copper tin molybdenum oxide (CuSnMo2O8) [P-1] | ML-r2SCAN+U and HSE06 | electronic permittivity 5.36
Sn2SiSe4 [P-1] | ML-r2SCAN and r2SCAN+rVV10 | electronic permittivity 9.0
Na8Mg9Al6SiP16 [P3m1] | ML-r²SCAN | electronic permittivity by r2SCAN 6.60
KMnGe2S6 [C2/c] | ML-r2SCAN+U and HSE06 | electronic permittivity 6.01
barium indium aluminum selenide (BaInAl2Se4) [I422] | ML-r²SCAN | electronic permittivity by r2SCAN 6.90
cadmium zinc telluride (CdZn4Te5) [I-4m2] | ML-r²SCAN | electronic permittivity by r2SCAN 7.76
SrCaMoWO6 [R-3m] | ML-r2SCANh | electronic permittivity 6.24
HfSi7O16 [Pn-3m] | ML-r²SCAN | electronic permittivity 2.83
rubidium copper zirconium sulfide (RbCuZrS3) [Cmcm] | ML-r²SCAN | electronic permittivity 7.08
Sb5As2P3O25 [Pna21] | ML-r²SCAN | electronic permittivity 3.08
nickel indium gallium oxide (Ni3InGaO6) [R3m] | ML-HSE | electronic permittivity 4.21
gadolinium titanium molybdenum oxide (GdTiMo2O7) [P21/c] | ML-HSE | electronic permittivity 6.41
HgMg4O5 [P3m1] | ML-r²SCAN | electronic permittivity by r2SCAN 4.06
CuGe16F31 [P1] | ML-r²SCAN | electronic permittivity 3.04
barium silver tin fluoride (BaAg2SnF8) [P2/m] | ML-HSE | electronic permittivity 2.36
Cs2SmReN4 [Pc] | ML-r²SCAN | electronic permittivity 4.67
magnesium manganese scandium oxide (MgMnScO4) [P2/m] | ML-HSE | electronic permittivity 4.03
BaZrGe2O7 [C2] | ML-r²SCAN | electronic permittivity 3.53
manganese indium gallium fluoride (MnIn3GaF12) [Pmn21] | ML-PBEsol+U | electronic permittivity 2.74
NaAg(NO2)2 [Fdd2] | ML-r2SCANh | electronic permittivity 2.66
sodium lithium iron fluoride (Na3Li3FeF9) [P-1] | ML-HSE | electronic permittivity 2.00
BaPr2SnO5 [Ama2] | ML-HSE | electronic permittivity 4.67
YAlGeO5 [Pbam] | ML-HSE06, on the structure from r2SCAN | electronic permittivity in HSE06 3.48
sodium cerium oxide (Na2CeO3) [C2/c] | ML-r2SCAN and HSE06 | electronic permittivity 3.47